ML-r²SCAN+rVV10 predicts that ScThS₃ in Cmcm has a Fermi-surface rms average of v_F of 4.09 ×10⁵ m/s.
ML-r²SCAN predicts that TiCoNiZn in F4̄3m has a Fermi-surface rms average of v_F of 4.12 ×10⁵ m/s.
ML-r²SCAN+rVV10 predicts that Ca₂RhMn in R3m has a Fermi-surface rms average of v_F of 4.12 ×10⁵ m/s.
ML-r²SCAN predicts that MgIn₃Rh₈ in P3m1 has a Fermi-surface rms average of v_F of 3.63 ×10⁵ m/s.